{"formula": "Zn9Rh2Y3", "sg": "Immm, no. 71", "xc": "ML-r2SCAN", "incompressibility [GPa]": 96}
{"formula": "HoScOs", "sg": "P-62m", "xc": "ML-r2SCAN", "incompressibility [GPa]": 108}
{"formula": "W3NbHfLi", "sg": "Imma, no. 74", "xc": "ML-r2SCAN", "incompressibility [GPa]": 173}
{"formula": "La2CsCl7", "sg": "Cmmm, no. 65", "xc": "ML-r2SCAN+rVV10", "incompressibility [GPa]": 28.0}
{"formula": "Mo5Co2P2O19", "sg": "C2, no. 5", "xc": "ML-r2SCAN", "incompressibility [GPa]": 70}
{"formula": "Ca4TeS3", "sg": "Pm-3m, no. 221", "xc": "ML-r2SCAN", "incompressibility [GPa]": 54}
{"formula": "Sr2YTaO6", "sg": "C2", "xc": "ML-r2SCAN+rVV10", "incompressibility [GPa]": 146}
{"formula": "Ba4Ca5Si3Ag6Au21", "sg": "P-4m2, no. 115", "xc": "ML-r2SCAN", "incompressibility [GPa]": 76}
{"formula": "SrCoRuTe2", "sg": "I-4m2", "xc": "ML-r2SCAN", "incompressibility [GPa]": 57}
{"formula": "VHf3N3", "sg": "I-43m, no. 217", "xc": "ML-r2SCAN", "incompressibility [GPa]": 237}
{"formula": "Pd4MoNi3", "sg": "P6_3/m, no. 176", "xc": "ML-r2SCAN", "incompressibility [GPa]": 206}
{"formula": "SnRh2LaP", "sg": "P4/nmm, no. 129", "xc": "ML-PBEsol", "incompressibility [GPa]": 144}
{"formula": "GaIrLa2", "sg": "Amm2, no. 38", "xc": "ML-r2SCAN+rVV10", "incompressibility [GPa]": 68}
{"formula": "Nb6TaZr", "sg": "Amm2, no. 38", "xc": "ML-r2SCAN", "incompressibility [GPa]": 162}
{"formula": "Dy20Li4O31", "sg": "P1, no. 1", "xc": "ML-r2SCAN", "incompressibility [GPa]": 134}
{"formula": "LaCa3Si2C2", "sg": "P2/m, no. 10", "xc": "ML-r2SCAN", "incompressibility [GPa]": 53}